Properties predicted by machine learning for real and hypothetical materials (not calculations):

compound & space group & case & functional & remark & result \\
\hline
Fe$_{60}$H$_{26}$O$_{14}$ glass (1.826 g/cm3) & - & - & ML-r²SCAN & a learned potential made the glass & static dielectric constant 11.5 \\
Sb$_{28}$Se$_{56}$Si$_{16}$ glass & - & - & ML-HSE06 & a learned potential made the glass & estimated gap without tail states 2.10 eV \\
Ba$_{4}$Sb$_{2}$O & P$\bar{6}$ & - & ML-r2SCAN+rVV10 & - & bulk modulus 34.3 GPa \\
FrGdS$_{4}$ & P4/nbm & - & ML-r2SCAN and r2SCAN+rVV10 & - & static permittivity 9.9 \\
K$_{2}$LiAlBi$_{2}$(110) & Ibam & from the bulk band edges & ML-HSE06 & - & ionization energy 3.01 eV \\
AgIr$_{2}$Si$_{2}$ & I4/mmm & - & ML-r²SCAN & - & mean linear thermal expansion at 300 K 8.9 ppm/K \\
interface between ZrNi$_{2}$Si$_{2}$ and ZnSe (001) & - & - & ML-r²SCAN & - & interface energy 0.82 J/m² \\
SnSrS$_{2}$ & R3m & (Sr_Sn + Sn_Sr) defect complex, charge: 0 & ML-r2SCAN+rVV10 & - & energy to exchange two nearby atoms 0.07 eV \\
C$_{11}$H$_{14}$O$_{8}$ & P2$_{1}$ & - & ML-HSE06 & - & electronic permittivity 2.42 \\
bilayer MnP2F12 & - & - & ML-r2SCAN+rVV10 & this method failed a lab check & work of separation 0.189 J/m² \\
CaYCo2 & R3m & - & ML-r2SCAN+rVV10 & - & energy of formation 0.00 eV/atom \\
Re$_{3}$Mn/amorphous Al$_{2}$O$_{3}$, interfacial oxygen 4.5 nm⁻² & - & - & ML-r²SCAN & a learned potential made the glass & unrelaxed work of separation 1.89 J/m² \\
Yb2Pd2Zn & P4/mbm & (100) surface & ML-r²SCAN & - & surface energy 1.19 J/m2 \\
In$_{0.49}$Ga$_{0.3}$Bi$_{0.21}$O$_{1.5}$ glass & - & - & ML-r2SCAN+rVV10 & a learned potential made the glass & formation energy -1.77 eV/atom \\
junction between Al$_{0.625}$In$_{0.375}$N and Ga$_{0.0625}$Al$_{0.9375}$N, strained to GaN (0001) & - & - & ML-HSE06 with spin–orbit coupling & this method failed a lab check & electron barrier from the first layer into the second 1.62 eV \\
Fm$\bar{3}$m Cu (111)/Pm$\bar{3}$m Pd$_{3}$Sn (111) junction & - & - & ML-r2SCAN+rVV10 & this method failed a lab check & work of separation 3.13 J/m² \\